Properties predicted by machine learning for materials that may not exist (not first-principles results):

We ran ML-r2SCAN with HSE06's shift on silicon-antimony-tellurium-selenium glass (15 at.% Si, 14 at.% Sb, 64 at.% Te and 7 at.% Se) (remark: a learned potential made the glass; this method failed a lab check) and found that its estimated Tauc gap is 0.86 eV. We ran ML-r2SCAN with HSE06's shift on amorphous Ge25Se47W28 (remark: a learned potential made the glass; this method failed a lab check) and found that its estimated Tauc gap is 1.67 eV. When amorphous Si68Fe32 oxide is calculated with ML-r2SCAN with HSE06's shift (remark: a learned potential made the glass; this method failed a lab check), the estimated Tauc gap is 4.76 eV. We ran ML-r2SCAN with HSE06's shift on amorphous Zn30Ga21Se49 (remark: a learned potential made the glass; this method failed a lab check) and found that its estimated Tauc gap is 1.79 eV. When hafnium-selenium glass (5 at.% Hf and 95 at.% Se) is calculated with ML-r2SCAN with HSE06's shift (remark: a learned potential made the glass; this method failed a lab check), the estimated Tauc gap is 1.44 eV. When Hf₂₈.₅Lu₈.₅O₄₉.₁N₁₃.₈ glass is calculated with ML-r2SCAN with HSE06's shift (remark: a learned potential made the glass; this method failed a lab check), the estimated Tauc gap is 3.88 eV. We ran ML-r2SCAN with HSE06's shift on B₂₄.₆Ca₁₀.₅Mg₈.₈O₅₆.₁ glass (remark: a learned potential made the glass; this method failed a lab check) and found that its estimated Tauc gap is 6.62 eV. When amorphous W70Sn15Al9Li6 oxide is calculated with ML-r2SCAN with HSE06's shift (remark: a learned potential made the glass; this method failed a lab check), the estimated Tauc gap is 4.08 eV.